Predictions of a model fitted to DFT.

At the ML-r2SCAN+U level, the (100) surface of PbCr2O4 in Fd-3m shows an ionization potential (IP) of 4.35 eV.

According to ML-r2SCAN+rVV10, CsGa3Sb4(010) in C222 has an ionization potential (IP) of 1.81 eV.

At the ML-r2SCAN level, CuAl3Sn2Te2(001) in P-4m2 shows an ionization potential (IP) of 5.14 eV.

According to ML-r2SCAN+U+rVV10, the (111) surface plane of BiMnO(PO4) in P-1 has an ionization potential (IP) of 5.21 eV.

At the ML-r2SCAN level, NdTeO4Br(-121) in P-1 (remark: 4f levels left out) shows an ionization potential (IP) of 7.27 eV.

At the ML-r2SCAN+U level, MgV2O6(001) in P-1 shows an ionization potential (IP) of 7.95 eV.

At the ML-r2SCAN level, Sn2VO5(100) in C2/c shows an ionization potential (IP) of 4.44 eV.

According to ML-r2SCAN+rVV10, Ba2CaIn2As4(001) in C2/m has an ionization potential (IP) of 2.69 eV.

According to ML-r2SCAN+rVV10, Cs2MgHgCl6(210) in Fm-3m has an ionization potential (IP) of 6.82 eV.

At the ML-r2SCAN+rVV10 level, TlGeTaS5(011) in P-1 shows an ionization potential (IP) of 6.04 eV.

At the ML-r2SCAN level, KSnAl(0001) in P63/mmc shows an ionization potential (IP) of 1.51 eV.

According to ML-r2SCAN+rVV10, Ca2Pr2Ti4O13(1-11) in P1 (remark: 4f levels left out) has an ionization potential (IP) of 6.47 eV.